Properties predicted by machine learning for possibly hypothetical materials

thallium chromium fluoride TlCrF4 (space group C2/c, monoclinic)
functional: ML-r2SCAN+U
hole mass: 4.1 m_0

Sc4Zn5CoAg11F35 (space group R-3m, rhombohedral)
functional: ML-r2SCANh
E_form: -2.53 eV atom⁻¹

CaSiSe3 (space group C2/m, monoclinic)
functional: ML-r2SCAN+rVV10
remark: without LO-TO splitting
highest phonon wavenumber at q = 0 (without LO–TO splitting): 489 cm-1

Ge4Te7F (space group P6_3mc, hexagonal)
functional: ML-hybrid DFT (HSE06)
estimated band gap: 0.00 eV

film of Rh(001) on lithium metasilicate-structured Li2SiO3(100)
functional: ML-r2SCAN+rVV10 with HSE06 band edges
Ec − EF at the interface: 3.35 eV

amorphous Si76La15Al9 oxide
functional: ML-r2SCAN+rVV10
remark: a learned potential made the glass
density: 2.99 g/cc

gallium aluminum telluride GaAl3Te6 (space group P1, triclinic), point defect V_{Te}×, Te-rich
functional: ML-DFT (r2SCAN)
formation enthalpy: 1.92 eV

lanthanum manganese germanide La2Mn6Ge3 (space group P-62m, hexagonal)
functional: ML-DFT (r2SCAN)
remark: without LO-TO splitting
highest phonon wavenumber at q = 0 (without LO–TO splitting): 255 cm-1